Estimates, from a fitted model

# ML-estimated unit-cell parameter a [nm]; ML-estimated room-temperature thermal conductivity [W/(cm K)]; ML-estimated characteristic Debye temperature [K]; ML-estimated formation enthalpy per atom [eV/at.]
TlSbO2 (R-3m) = 0.5936 0.0196 180 -1.2
Y2Si0.05B4.95Pd14 (I4_1/amd) = 0.840 0.327 300 -0.54
FeGa2.9Al0.1 (P4_2/mnm) = 0.650 0.0311 410 -0.22
Dy3Te4O12F (P6_3mc) = 1.003 0.0119 290 -2.4
CuRu (Fm-3m) = 0.3186 0.467 390 0.19
Sr1.7Pb0.3ScO3Cl (P4/nmm) = 0.4006 0.0186 360 -3.2
K2MgV2MnO8 (P-3m1) = 0.636 0.0204 410 -2.5
MoTiVTaW (Im-3m) = 0.3372 0.307 300 -0.09
AlGdSc (I4/mmm) = 0.5123 0.097 290 -0.43
Ge1.955Sb1.865Se2.8488Te1.8992Pb0.432 (P-3m1) = 0.4174 0.0054 190 -0.27
S2MnAs (Fm-3m) = 0.5668 0.0304 260 -0.58
Eu3Na2Ge2O8 (I-43d) = 0.776 0.0282 350 -2.6
Nb2.9Ga1.1 (Pm-3n) = 0.5383 0.121 290 -0.20
SrTa2Pd3 (P6/mmm) = 0.6282 0.169 250 -0.38
Li2H (P-3m1) = 0.3832 0.64 570 -0.18
NiSbTe (P2_13) = 0.635 0.240 260 -0.28
KPbCO3F (P-6m2) = 0.5292 0.0107 250 -1.9
AgIn2Te3Cl (Fd-3m) = 1.092 0.0053 140 -0.49
ScCo13 (Fm-3c) = 0.876 0.341 440 -0.10
Eu2Cr2S7 (Fd-3m) = 0.976 0.0180 310 -1.4
Cs3FeCl5 (I4/mcm) = 0.991 0.0072 150 -2.0
TiCoSnAs (P4/nmm) = 0.4110 0.138 350 -0.53
Sr2Zn2O2TeS (P3m1) = 0.4240 0.0177 270 -2.0
Mn0.25Zn0.75CuAs (P4/nmm) = 0.5123 0.066 250 -0.19